## a-Si0.29Al0.28B0.26Sr0.17O1.56
ML-r2SCAN+rVV10 results
remark: a learned potential made the glass
Young's modulus: 62 GPa

## a-Ge-C-N-H (34 at.% C, 16 at.% N and 12 at.% H, balance Ge, ρ = 2.088 g/cm³)
ML-r2SCAN+rVV10 results
remark: a learned potential made the glass
Young's modulus: 115 GPa

## a-Si0.38La0.3Zr0.19Ti0.13O1.85
ML-r2SCAN+rVV10 results
remark: a learned potential made the glass
Young's modulus: 86 GPa

## amorphous Ga87Mg13 oxynitride with 20% N
ML-r2SCAN+rVV10 results
remark: a learned potential made the glass
Young's modulus: 123 GPa

## Zr0.51K0.49 metallic glass
ML-r2SCAN results
remark: a learned potential made the glass; the modulus is about 15% above a fully relaxed glass's
Young's modulus: 20 GPa

## a-Fe0.22Si0.6B0.18
ML-r2SCAN results
remark: a learned potential made the glass; the modulus is about 15% above a fully relaxed glass's
Young's modulus: 138 GPa

## Co0.43Fe0.32Sr0.19Ta0.06 metallic glass
ML-r2SCAN results
remark: a learned potential made the glass; the modulus is about 15% above a fully relaxed glass's
Young's modulus: 65 GPa

## amorphous silicon calcium zirconium oxynitride (Ca/(Si+Ca+Zr) = 0.26, Zr/(Si+Ca+Zr) = 0.06, N/(N+O) = 0.44)
ML-r2SCAN+rVV10 results
remark: a learned potential made the glass
Young's modulus: 118 GPa

## a-La0.78Hf0.22O1.61
ML-r2SCAN+rVV10 results
remark: a learned potential made the glass
Young's modulus: 88 GPa

## amorphous Ge29As32S39
ML-r2SCAN+rVV10 results
remark: a learned potential made the glass
Young's modulus: 28 GPa

## a-Si0.35N0.23O0.07H0.35 (ρ = 2.432 g/cm³)
ML-r2SCAN+rVV10 results
remark: a learned potential made the glass
Young's modulus: 108 GPa

## a-Hf0.71Ta0.17Mg0.12O1.965
ML-r2SCAN+rVV10 results
remark: a learned potential made the glass
Young's modulus: 140 GPa

## a-Y0.49H0.51 (ρ = 1.650 g/cm³)
ML-r2SCAN+rVV10 results
remark: a learned potential made the glass
Young's modulus: 50 GPa

## amorphous Si69H18N13 at 2.498 g/cm³
ML-r2SCAN+rVV10 results
remark: a learned potential made the glass
Young's modulus: 125 GPa

## amorphous hafnium zirconium silicon oxynitride (Zr/(Hf+Zr+Si) = 0.36, Si/(Hf+Zr+Si) = 0.08, N/(N+O) = 0.19)
ML-r2SCAN+rVV10 results
remark: a learned potential made the glass
Young's modulus: 147 GPa

## Hf0.65Al0.35 metallic glass
ML-r2SCAN results
remark: a learned potential made the glass; the modulus is about 15% above a fully relaxed glass's
Young's modulus: 117 GPa